Approximate values: calculated results with some random noise added.

The binding energy of the complex (energy released on pairing) for N(O)⁻ + Ti(Hf)²⁻ -> (N(O)-Ti(Hf))³⁻ for N on O's site next to Ti on Hf's site in HfSiO4 (I41/amd), according to approximate HSE, is about -1.21 eV.
Approximate HSE puts the binding energy of the complex (energy released on pairing) for EF = Ev + Eg/2 for Si on Ga's site next to a vacancy of As in CuAu-I ordered InGaAs2 (P-4m2, an ordered alloy) at -0.31 eV.
For a system consisting of the Zn(Ga)–Hf(In) center in InGaZnO₄ (P2/m, chemically ordered alloy), the approximate PBE0 binding energy of the complex (energy released on pairing) for Hf(In)⁺ + Zn(Ga)⁻ -> (Hf(In)-Zn(Ga))⁰ is about 0.69 eV.
The table lists the approximate r²SCAN binding energy of the complex (energy released on pairing) for Ge(Si)⁰ + S(Si)⁰ -> (Ge(Si)-S(Si))⁰ for the S(Si)–Ge(Si) center in Si as 0.2 eV.
For the V(O)–Mg(Zr) center in monoclinic ZrO₂ (P2₁/c), approximate HSE gives the binding energy of the complex (energy released on pairing) for Mg(Zr)²⁻ + V(O)⁰ -> (Mg(Zr)-V(O))²⁻ as about 0.2 eV.
Approximate r²SCAN predicts the binding energy of the complex (energy released on pairing) for V(Se)⁻ + Hᵢ⁰ -> (V(Se)-Hᵢ)⁻ for a vacancy of Se next to interstitial H in 2H-WSe2 (P63/mmc) to be 1.79 eV.
For the S(O)–F(O) center in beta-Ga₂O₃, the binding energy of the complex (energy released on pairing) for F(O)⁺ + S(O)⁰ -> (F(O)-S(O))⁺ expected from approximate PBE0 is about 0.5 eV.
[approximate PBE0] The binding energy of the complex (energy released on pairing) for As(Si)⁺ + Mg(Si)⁻ -> (As(Si)-Mg(Si))⁰ for As on Si's site next to Mg on Si's site in alpha-quartz SiO2 (P3221) is 2.18 eV.
